{"formula": "In0.375Al0.625As/GaAs0.5625P0.4375 on GaAs(001)", "xc": "ML-HSE06 + SOC", "remark": "this method failed a lab check", "valence band discontinuity ΔE_v (positive if higher in In0.375Al0.625As) [eV]": -0.07}
{"formula": "GaSb0.0625As0.9375–Ga0.5625In0.4375P heterointerface (substrate: GaAs(110))", "xc": "ML-HSE06 + SOC", "remark": "this method failed a lab check", "valence band discontinuity ΔE_v (positive if higher in GaAs0.9375Sb0.0625) [eV]": 0.58}
{"formula": "In0.1875Ga0.8125As0.0625Sb0.9375/In0.125Ga0.875Sb on InAs(001)", "xc": "ML-HSE06 + SOC", "remark": "this method failed a lab check", "valence band discontinuity ΔE_v (positive if higher in In0.1875Ga0.8125As0.0625Sb0.9375) [eV]": -0.02}
{"formula": "Cd0.3125Mg0.6875S0.625Te0.375–Zn0.4375Hg0.5625Se heterointerface (substrate: GaAs(001))", "xc": "ML-HSE06 + SOC", "remark": "this method failed a lab check", "valence band discontinuity ΔE_v (positive if higher in Cd0.3125Mg0.6875S0.625Te0.375) [eV]": -0.05}
{"formula": "In0.5Al0.5As/In0.625Ga0.375As on In0.625Al0.375As(001)", "xc": "ML-HSE06 + SOC", "remark": "this method failed a lab check", "valence band discontinuity ΔE_v (positive if higher in In0.5Al0.5As) [eV]": -0.26}
{"formula": "AlSb0.0625As0.9375–Al0.375In0.625P heterointerface (substrate: InP(001))", "xc": "ML-HSE06 + SOC", "remark": "this method failed a lab check", "valence band discontinuity ΔE_v (positive if higher in AlAs0.9375Sb0.0625) [eV]": 0.23}
{"formula": "Al0.375In0.625As–In0.3125Al0.6875As0.1875Sb0.8125 heterointerface (substrate: GaSb(110))", "xc": "ML-HSE06 + SOC", "remark": "this method failed a lab check", "valence band discontinuity ΔE_v (positive if higher in In0.625Al0.375As) [eV]": -0.42}
{"formula": "Zn0.625Cd0.375Te/In0.375Al0.625As on Zn0.625Cd0.375Te(001)", "xc": "ML-HSE06 + SOC", "remark": "this method failed a lab check", "valence band discontinuity ΔE_v (positive if higher in Zn0.625Cd0.375Te) [eV]": -0.05}
{"formula": "InAs–In0.375Al0.625As0.9375P0.0625 heterointerface (substrate: InAs(001))", "xc": "ML-HSE06 + SOC", "remark": "this method failed a lab check", "valence band discontinuity ΔE_v (positive if higher in InAs) [eV]": 0.11}
{"formula": "In0.125Ga0.875As0.25Sb0.75/In0.5Al0.375Ga0.125As on Al0.625Ga0.375Sb(001)", "xc": "ML-HSE06 + SOC", "remark": "this method failed a lab check", "valence band discontinuity ΔE_v (positive if higher in In0.125Ga0.875As0.25Sb0.75) [eV]": 0.53}
{"formula": "Ga0.875In0.125As–Ge heterointerface (substrate: Hg0.25Mg0.75S(110))", "xc": "ML-HSE06 + SOC", "remark": "this method failed a lab check", "valence band discontinuity ΔE_v (positive if higher in In0.125Ga0.875As) [eV]": -0.60}
{"formula": "Al0.4375Ga0.5625As0.5Sb0.5/In0.25Al0.75As0.3125Sb0.6875 on InP(001)", "xc": "ML-HSE06 + SOC", "remark": "this method failed a lab check", "valence band discontinuity ΔE_v (positive if higher in Al0.4375Ga0.5625As0.5Sb0.5) [eV]": -0.17}
{"formula": "Al0.4375In0.5625As–In0.875Al0.125As0.1875P0.8125 heterointerface (substrate: Cd0.375Mg0.625Se(001))", "xc": "ML-HSE06 + SOC", "remark": "this method failed a lab check", "valence band discontinuity ΔE_v (positive if higher in In0.5625Al0.4375As) [eV]": 0.13}
{"formula": "Al0.0625Ga0.9375As0.3125P0.6875–In0.5Ga0.5As0.125P0.875 heterointerface (substrate: GaAs(001))", "xc": "ML-HSE06 + SOC", "remark": "this method failed a lab check", "valence band discontinuity ΔE_v (positive if higher in Al0.0625Ga0.9375As0.3125P0.6875) [eV]": 0.15}
{"formula": "In0.5Al0.5As0.875P0.125–Ga0.4375In0.5625As heterointerface (substrate: InP(001))", "xc": "ML-HSE06 + SOC", "remark": "this method failed a lab check", "valence band discontinuity ΔE_v (positive if higher in In0.5Al0.5As0.875P0.125) [eV]": -0.32}
{"formula": "In0.3125Ga0.6875As0.75Sb0.25–Al0.3125In0.6875P heterointerface (substrate: InP(001))", "xc": "ML-HSE06 + SOC", "remark": "this method failed a lab check", "valence band discontinuity ΔE_v (positive if higher in In0.3125Ga0.6875As0.75Sb0.25) [eV]": 0.76}
{"formula": "GaSb/Hg0.25Mg0.75Se on Hg0.25Mg0.75Se(001)", "xc": "ML-HSE06 + SOC", "remark": "this method failed a lab check", "valence band discontinuity ΔE_v (positive if higher in GaSb) [eV]": 1.90}
{"formula": "Ge0.25Si0.75–Ge0.625Si0.375 heterointerface (substrate: Si0.59Ge0.41(001))", "xc": "ML-HSE06 + SOC", "remark": "this method failed a lab check", "valence band discontinuity ΔE_v (positive if higher in Si0.75Ge0.25) [eV]": -0.32}
{"formula": "In0.375Al0.625P0.9375Sb0.0625–Ge heterointerface (substrate: Ge(110))", "xc": "ML-HSE06 + SOC", "remark": "this method failed a lab check", "valence band discontinuity ΔE_v (positive if higher in In0.375Al0.625P0.9375Sb0.0625) [eV]": -1.14}
{"formula": "Ga0.625Al0.375Sb–Zn0.4375Mg0.5625S0.5625Te0.4375 heterointerface (substrate: In0.6875Al0.3125As(001))", "xc": "ML-HSE06 + SOC", "remark": "this method failed a lab check", "valence band discontinuity ΔE_v (positive if higher in Al0.375Ga0.625Sb) [eV]": 1.52}
{"formula": "Ge0.75Si0.25–Ge0.21875Si0.78125 heterointerface (substrate: GaAs(001))", "xc": "ML-HSE06 + SOC", "remark": "this method failed a lab check", "valence band discontinuity ΔE_v (positive if higher in Si0.25Ge0.75) [eV]": 0.29}
{"formula": "GaAs–In0.5Al0.3125Ga0.1875P heterointerface (substrate: GaAs(001))", "xc": "ML-HSE06 + SOC", "remark": "this method failed a lab check", "valence band discontinuity ΔE_v (positive if higher in GaAs) [eV]": 0.65}
{"formula": "Zn0.875Hg0.125Te–InP heterointerface (substrate: Zn0.5Mg0.5Te(110))", "xc": "ML-HSE06 + SOC", "remark": "this method failed a lab check", "valence band discontinuity ΔE_v (positive if higher in Hg0.125Zn0.875Te) [eV]": 0.19}
{"formula": "Ge–Ge0.40625Si0.59375 heterointerface (substrate: Al0.75Ga0.25As(110))", "xc": "ML-HSE06 + SOC", "remark": "this method failed a lab check", "valence band discontinuity ΔE_v (positive if higher in Ge) [eV]": 0.37}
{"formula": "ZnSe–Zn0.5625Mg0.4375S0.625Se0.375 heterointerface (substrate: Zn0.5625Mg0.4375S0.625Se0.375(001))", "xc": "ML-HSE06 + SOC", "remark": "this method failed a lab check", "valence band discontinuity ΔE_v (positive if higher in ZnSe) [eV]": 0.74}
{"formula": "In0.25Al0.25Ga0.5As0.25Sb0.75–GaSb0.125As0.875 heterointerface (substrate: GaAs(001))", "xc": "ML-HSE06 + SOC", "remark": "this method failed a lab check", "valence band discontinuity ΔE_v (positive if higher in In0.25Al0.25Ga0.5As0.25Sb0.75) [eV]": 0.71}
{"formula": "In0.0625Al0.125Ga0.8125As/GaAs0.375P0.25Sb0.375 on GaAs(001)", "xc": "ML-HSE06 + SOC", "remark": "this method failed a lab check", "valence band discontinuity ΔE_v (positive if higher in In0.0625Al0.125Ga0.8125As) [eV]": -0.49}
{"formula": "Ge0.625Si0.375–Sn0.0625Ge0.9375 heterointerface (substrate: In0.3125Al0.6875P(110))", "xc": "ML-HSE06 + SOC", "remark": "this method failed a lab check", "valence band discontinuity ΔE_v (positive if higher in Si0.375Ge0.625) [eV]": -0.52}
{"formula": "Cd0.5Zn0.5S–Ge0.6875Si0.3125 heterointerface (substrate: GaAs(001))", "xc": "ML-HSE06 + SOC", "remark": "this method failed a lab check", "valence band discontinuity ΔE_v (positive if higher in Zn0.5Cd0.5S) [eV]": -1.79}
{"formula": "Hg0.3125Zn0.4375Cd0.25S–Zn0.5Hg0.5S heterointerface (substrate: Si0.03125Ge0.96875(001))", "xc": "ML-HSE06 + SOC", "remark": "this method failed a lab check", "valence band discontinuity ΔE_v (positive if higher in Hg0.3125Zn0.4375Cd0.25S) [eV]": -0.10}
{"formula": "InAs0.1875P0.8125/Cd0.6875Mg0.3125S0.75Te0.25 on InP(001)", "xc": "ML-HSE06 + SOC", "remark": "this method failed a lab check", "valence band discontinuity ΔE_v (positive if higher in InAs0.1875P0.8125) [eV]": 0.44}
{"formula": "GaSb0.625P0.375–GaP heterointerface (substrate: GaAs(001))", "xc": "ML-HSE06 + SOC", "remark": "this method failed a lab check", "valence band discontinuity ΔE_v (positive if higher in GaP0.375Sb0.625) [eV]": 0.93}